Values estimated by a neural network for real and hypothetical materials:

- SrTe3O8 (space group P42/m): ML-HSE06 ε_s 22.3
- Ra8HfTi7O24 (radium hafnium titanium oxide) (space group P3m1): ML-r2SCAN ε_s 49.1
- ZnAl2S4 (space group I-42m): ML-r2SCAN ε_s 7.5
- SiH4Se (space group Amm2): ML-r2SCAN and r2SCAN+rVV10 ε_s 4.17
- Cd3Si2O7 (space group P21/c): ML-r2SCAN ε_s 10.3
- cubic tin(IV) pyrophosphate (space group Pa-3): ML-r2SCAN ε_s 6.03
- Pb2HfO4 (lead hafnium oxide) (space group P42/mbc): ML-r2SCAN+U, with HSE06's ε∞ ε_s 16.4
- BaP (space group P-62m): ML-r2SCAN and r2SCAN+rVV10 ε_s 13.0
- MoHfLaCs2O8 (space group Amm2): ML-r2SCAN ε_s 18.7
- Ba3Mn2RuO9 (space group R3m): ML-r2SCAN+U, with HSE06's ε∞ ε_s 23.1
- Ac3Ga5O12 (actinium gallium oxide) (space group Ia-3d): ML-r2SCANh ε_s 13.1
- Sr2Sn3O8 (space group P312): ML-r2SCAN ε_s 9.1
- Ag2Nb4O11 (silver niobium oxide) (space group Cc): ML-r2SCAN and r2SCAN+rVV10 ε_s 88
- Cs2Rb3Zn5F15 (cesium rubidium zinc fluoride) (space group Pm-3m): ML-r2SCAN+U and HSE06 ε_s 8.5
- FeLaTeO6 (space group P-31c): ML-r2SCAN+U and HSE06 ε_s 15.9
- Cr2CuCaBe2F14 (space group C2/c): ML-r2SCAN+U and HSE06 ε_s 5.76
- Ga11Ti2V11O48 (space group P1): ML-r2SCAN ε_s 13.1
- Lu2Co4O9 (lutetium cobalt oxide) (space group Pbam): ML-PBEsol+U ε_s 13.6
- Ta2Ca4Rb3P5O23 (space group C2/c): ML-r2SCAN ε_s 9.8
- Ba3RaO16 (space group P-1): ML-r2SCAN ε_s 11.8
- Al9In6AuN24 (space group P-1): ML-r2SCANh ε_s 13.2
- Mg2H3F (space group Cmcm): ML-r2SCAN and HSE06 ε_s 7.2
- Ga2HgSe4 (gallium mercury selenide) (space group Pnma): ML-r2SCAN ε_s 13.2
- Hg2AsI (space group R-3m): ML-r2SCAN and r2SCAN+rVV10 ε_s 17.2